Surrogate-model predictions for materials that may not exist (not calculations)

* AuIr₄La₈ (R3̄m): ML-r²SCAN position of the reflectivity dip 500 nm
* BaCo4Sn6 (I-42m): ML-r²SCAN position of the reflectivity dip 484 nm
* Al₆AuSr (P4/mmm): ML-r²SCAN position of the reflectivity dip 695 nm
* Pb₄S₃ (R3̄m): ML-r2SCAN+rVV10 position of the reflectivity dip 642 nm